ML-r2SCAN meta-GGA gives cubic Hf$_{3}$Zr$_{4}$Ag$_{2}$O$_{2}$ in Fd-3m, no. 227 (remark: without LO-TO splitting) a top optical phonon of 436 cm-1.

an ML model of a dielectric-dependent hybrid with spin–orbit coupling gives the interface of YSc$_{0.75}$In$_{0.25}$O$_{3}$ with SrTiO$_{3}$ grown on KNbO$_{3}$(001) (remark: this method failed a lab check) an electron barrier from the first layer into the second of -2.85 eV.

ML-r2SCAN meta-GGA gives triclinic Li$_{4}$Ti$_{2}$SnPbO$_{8}$ in P-1, no. 2 a mean electron mass of 1.31 m_e.

ML-r2SCAN+rVV10 predicts that HfSiO$_{4}$(100) on top of SrF$_{2}$(111) (remark: this method failed a lab check) has a work of separation of 1.19 J/m².

ML-r2SCAN meta-GGA gives a (11-20)-oriented hexagonal CaNb$_{3}$Mg$_{2}$ surface in P6/mmm, no. 191 a work function of 3.49 eV.

ML-r2SCAN meta-GGA predicts that amorphous Hf–Zr–Ta–O (23.5 at.% Hf, 5.2 at.% Zr, 3.9 at.% Ta and 67.3 at.% O) (remark: a learned potential made the glass) has a static dielectric constant of 20.1.

ML-r2SCAN meta-GGA gives tetragonal MgAu$_{6}$Ga in P4/mmm, no. 123 a plasma frequency of 7.03 eV.

ML-r2SCAN+U predicts that monoclinic KNa$_{2}$Ni$_{2}$O$_{4}$ in P2$_{1}$/c, no. 14 has a bulk modulus of 58 GPa.

ML-GW (G0W0@r2SCAN) predicts that cubic Cu$_{3}$ZrTe$_{4}$ in P-43m, no. 215 has a predicted band gap of 0.25 eV.

ML-HSE06 hybrid DFT predicts that cubic cadmium chloride (CdCl$_{2}$) in Fm-3m, no. 225 has an electronic permittivity of 3.36.

ML-HSE06 hybrid DFT predicts that amorphous Ta–Si–O–N (18.4 at.% Ta, 13.3 at.% Si, 60.2 at.% O and 8.2 at.% N) (remark: a learned potential made the glass) has a predicted gap with tail states of 3.91 eV.

ML-DFT (PBEsol) predicts that orthorhombic ordered TiGe$_{1.5}$Si$_{0.5}$ in Pmma, no. 51 has a phonon-limited resistivity at 300 K of 22.1 μΩ cm.